Rough figures, taken from calculations and perturbed at random

## monoclinic HfO2 (space group P21/c), nearest-neighbour configuration of H at an interstitial site and the W-on-Hf substitution
approximate HSE06 results
remark: some electrons of W_Hf–H_i(-2) may be the host's own
location of ε(-1/-2) above the valence band edge: 5.18 eV

## θ-Al2O3 (space group C2/m), Ga in place of one Al atom paired with substitutional Ga on the Al sublattice
approximate HSE06 results
remark: some electrons of Ga_Al–Ga_Al(-2) may be the host's own; the host may rearrange around Ga_Al–Ga_Al(-2)
location of ε(0/-2) above the valence band edge: 6.53 eV